Rough figures, taken from calculations and perturbed at random

crystal; symmetry; case; method; remark; result
beta-silicon nitride; -; complex of a Mg-on-Si substitution and an O interstitial defect; approximate hybrid DFT (HSE06); "the host may rearrange around Mg_Si–O_i(-4); Mg_Si–O_i(-4) may not be converged; Mg_Si–O_i can rearrange into a lower defect; the host may rearrange around O_i(-2)"; binding energy (positive if they attract) (Fermi level at the conduction band's bottom) -1.28 eV
corundum (aluminum oxide); -; complex of a C-on-O substitution and the O vacancy; approximate hybrid DFT (HSE06); C_O–v_O(+4) may not be converged; transition level above valence band (+4/+2) 2.29 eV
bixbyite scandia; -; vacancy-mediated Y diffusion on the Sc sublattice, -3 charge state; approximate hybrid DFT (HSE06); -; migration barrier (along [1 1 -1]) 2.9 eV
4H-silicon carbide; P6₃mc, #186; complex of a B-on-Si substitution and a C-on-Si antisite defect; approximate hybrid DFT (HSE06); -; binding energy (positive if they attract) (between neutral defects) 0.45 eV
cubic yttria; -; complex of a Si-on-Y substitution and a Si-on-Y substitution; approximate hybrid DFT (HSE06); -; binding energy (positive if they attract) (Fermi level at mid-gap) 0.84 eV
alpha-quartz silica; -; complex of an Al-on-Si substitution and a Hf-on-Si substitution; approximate hybrid DFT (HSE06); -; binding energy (positive if they attract) (Al_Si(0) + Hf_Si(0) → Al_Si–Hf_Si(0)) -0.03 eV
β-gallium(III) oxide; -; complex of a N-on-O substitution and a Li interstitial defect; approximate hybrid DFT (HSE06); -; transition level above valence band (+2/+1) 1.72 eV
bulk 2H-molybdenum disulphide; -; Ag interstitial migration, +1 charge state; approximate DFT (r2SCAN); -; migration barrier (within the (0 0 1) plane) 0.43 eV
zincblende boron arsenide; -; vacancy-mediated Mg diffusion on the B sublattice, -4 charge state; approximate DFT (r2SCAN); "The guest and the vacancy have formal charges of one sign, so they may repel, and be kept together only by the definition; The r2SCAN search in 216 sites also met a path whose top is at only about 3.3 eV; The program warned of excitonic_instability at the lowest form or on the highest hop, so an electronic state may not be the lowest; At the highest saddle the closed shell isn't the lowest electronic state; In r2SCAN a state with 2 unpaired electrons is lower at the lowest form or the saddle, and no path was calculated in it"; migration barrier (in all three dimensions) 4.15 eV
anatase TiO2; I41/amd; Nb on Ti's site next to a vacancy of O; approximate hybrid DFT (HSE06); -; binding energy (positive if they attract) (Fermi level at the conduction band's bottom) -0.38 eV
monoclinic hafnia; -; Mg interstitial migration, +2 charge state; approximate hybrid DFT (HSE06); -; migration barrier (within the (-1 0 2) plane) 2.52 eV
GaN (gallium nitride); -; complex of an Al-on-Ga substitution and an As-on-N substitution; approximate hybrid DFT (HSE06); -; binding energy (positive if they attract) (Al_Ga(0) + As_N(0) → Al_Ga–As_N(0)) -0.36 eV
AlN (aluminum nitride); -; complex of a C-on-N substitution and a Ti-on-Al substitution; approximate hybrid DFT (HSE06); C_N–Ti_Al(+4) may not be converged; transition level below conduction band (+4/+1) 5.67 eV
Ag; Fm-3m; He migration by the interstitial mechanism, fcc; approximate DFT (r2SCAN); -; migration barrier (in all three dimensions) 0.31 eV
monoclinic zirconium dioxide; P2₁/c, #14; complex of a Nb-on-Zr substitution and a H interstitial defect; approximate hybrid DFT (HSE06); -; transition level below conduction band (-1/-2) 0.33 eV
hexagonal germania; -; complex of a Hf-on-Ge substitution and a H interstitial defect; approximate hybrid DFT (HSE06); "the host may rearrange around Hf_Ge–H_i(-1); the host may rearrange around H_i(-1)"; binding energy (positive if they attract) (Hf_Ge(0) + H_i(-1) → Hf_Ge–H_i(-1)) 0.92 eV
monoclinic InGaZnO₄ (IGZO); P2/m, #10; complex of an Al-on-Ga substitution and a F interstitial defect, modeled as an ordered alloy; approximate hybrid DFT (HSE06); Al_Ga–F_i can rearrange into a lower defect; transition level above valence band (0/-1) 1.22 eV
Si (silicon); -; complex of a Pt substitutional and a C interstitial defect; approximate hybrid DFT (HSE06); "Pt_Si–C_i(0) can rearrange into a lower defect; the host may rearrange around Pt_Si–C_i(0); Pt_Si–C_i can rearrange into a lower defect"; binding energy (positive if they attract) (Pt_Si(0) + C_i(0) → Pt_Si–C_i(0)) 1.66 eV
A-lanthana; -; Si-on-La substitution; approximate hybrid DFT (HSE06); -; transition level above valence band (+1/-1) 4.66 eV
tetragonal STO; -; Au interstitial migration, +1 charge state; approximate hybrid DFT (HSE06); -; migration barrier (in all three dimensions) 1.27 eV
cassiterite (tin dioxide); -; complex of an In-on-Sn substitution and a H interstitial defect; approximate hybrid DFT (HSE06); -; transition level above valence band (+1/0) 0.15 eV
ZnO (zinc oxide); -; complex of the Zn vacancy and the Zn vacancy; approximate hybrid DFT (HSE06); v_Zn–v_Zn(-4) may not be converged; transition level above valence band (-3/-4) 2.41 eV
sinoite (disilicon dinitride oxide); -; C-on-N substitution; approximate hybrid DFT (HSE06); -; transition level above valence band (+1/0) 0.06 eV
GaAs (gallium arsenide); -; Sn interstitial migration, +2 charge state; approximate hybrid DFT (HSE06); -; migration barrier (in all three dimensions) 1.54 eV